Mn$_2$GeTe$_4$Au$_2$Se [#4] | ML-r2SCAN+rVV10 | slope of E$_g$ versus pressure: -117 meV/GPa
perovskite LaErO$_3$ | ML-r2SCAN meta-GGA (remark: 4f levels left out) | slope of E$_g$ versus pressure: 11 meV/GPa
CdHgS$_2$ [#31] | ML-r2SCAN meta-GGA | slope of E$_g$ versus pressure: 32 meV/GPa
monoclinic SrYCuTe3 (strontium yttrium copper telluride) [P21/m, monoclinic] | ML-r2SCAN+rVV10 | slope of E$_g$ versus pressure: -42 meV/GPa
Ba$_3$OTe$_2$ [#15] | ML-r2SCAN+rVV10 | slope of E$_g$ versus pressure: -49 meV/GPa
SO$_3$ [#40] | ML-r2SCAN+rVV10 | slope of E$_g$ versus pressure: -19 meV/GPa
Sr$_2$CrHfO$_6$ [#87] | ML-r2SCAN+U | slope of E$_g$ versus pressure: 1 meV/GPa
GaFS [P21/c] | ML-r2SCAN+rVV10 | slope of E$_g$ versus pressure: -6 meV/GPa
Rh$_2$Se$_3$S$_6$O$_6$ [#148] | ML-r2SCAN meta-GGA | slope of E$_g$ versus pressure: -7 meV/GPa
La$_2$SeS$_2$ [#71] | ML-r2SCAN+rVV10 | slope of E$_g$ versus pressure: -48 meV/GPa
Lu4Hf3GeO16 [I4122] | ML-r2SCAN+U | slope of E$_g$ versus pressure: 7 meV/GPa
BaAl$_2$O$_4$ [#91] | ML-r2SCAN meta-GGA | slope of E$_g$ versus pressure: 52 meV/GPa
Ba$_3$In$_2$P$_4$ [#15] | ML-r2SCAN+rVV10 | slope of E$_g$ versus pressure: -17 meV/GPa
BeMoO$_4$ [#82] | ML-r2SCAN+U | slope of E$_g$ versus pressure: -13 meV/GPa
SrGa$_2$S$_2$Se$_2$ [#66] | ML-r2SCAN+rVV10 | slope of E$_g$ versus pressure: -16 meV/GPa
BaNa$_6$PbO$_6$ [#186] | ML-r2SCAN meta-GGA | slope of E$_g$ versus pressure: 38 meV/GPa